# Neural-network predictions for known or invented materials (not simulated directly)

Q: What does ML-r²SCAN+rVV10 with HSE06 band edges give for P4/mmm TiAlN2(001) [rock salt (100)] on F-43m GaSb(110) (remark: this method failed a lab check)?
A: The E_F − E_v at the interface is 0.01 eV.

Q: What does ML-r²SCAN+rVV10 and r²SCAN give for Ag2Ga2Te3S (Pnnm)?
A: The Fröhlich coupling constant α for electrons is 0.197.

Q: What does ML-r²SCAN give for B6Ho2Tc (Pbam)?
A: The interband contribution to ε_2 at 2 eV is 13.9.

Task: estimate the ML-r²SCAN result for Ag7B6FeO14 (R-3).
Answer: cohesive energy of the solid 5.22 eV per atom

Task: estimate the ML-r²SCAN result for Ni4SnBi (F-43m).
Answer: real part ε_1 of the complex permittivity for 633 nm light -6.8

Q: What does ML-r²SCAN give for Ba2Ga2O6Sr (I4/mmm)?
A: The in-plane (ab) electron effective mass is 0.31 m_0.

Q: What does ML-r²SCAN give for Ca8Mg15CoP16 (Cmm2)?
A: The maximum atomic magnetic moment μ_max is 2.26 μB.

Q: What does ML-r²SCAN give for Cu2InPd3Sr3Ta3 (P21/m)?
A: The sound velocity v_T (shear mode) is 1.82 km s⁻¹.

Q: What does ML-r²SCAN+rVV10 give for Co(0001) in contact with SiC(11−20) (4H type) (remark: this method failed a lab check)?
A: The contact angle θ is 72 degrees.

Q: What does ML-r²SCAN give for GaMgSnY (Pmmm)?
A: The inverse volume compressibility is 62 GPa.

Q: What does ML-r²SCAN give for the (130) surface of Tl2SeS3 (Cc) (from the bulk band edges)?
A: The conduction band minimum below the vacuum level is 3.64 eV.

Q: What does ML-r²SCAN give for As4Sn5Sr (P-6m2)?
A: The luminous transmittance of a 10 nm thick film is 15.7 %.

Q: What does ML-r²SCAN give for Al3Sn2Ta2Zn (P-4m2)?
A: The first (lowest) plasmon energy is 17.0 eV.

Q: What does ML-r²SCAN+rVV10 give for Ag5Ca4S20Sc10 (P-1)?
A: The E is 93 GPa.

Task: estimate the ML-r²SCAN result for BaCdGa4O8 (Imm2).
Answer: total integrated IR intensity 7511 km/mol

Task: estimate the ML-r²SCAN+rVV10 result for Fe3Se2Te2 (C2/m).
Answer: cohesive energy with SOC 3.62 eV per atom